Ba$_{2}$GaSbO$_{6}$ (I4/m) by ML-DFT-r2SCAN -> mean linear thermal expansion at 300 K 10.8 ppm/K
NaLiSn4P6O24 (R-3c) by ML-DFT-r2SCAN -> mean linear thermal expansion at 300 K 5.1 ppm/K
Zn$_{5}$Ga (Imm2) by ML-r2SCAN, quasi-harmonic to first order -> mean linear thermal expansion at 300 K by r2SCAN 24.9 10⁻⁶/K
Co$_{3}$Pd (Im-3m) by ML-DFT-r2SCAN -> mean linear thermal expansion at 300 K 12.3 ppm/K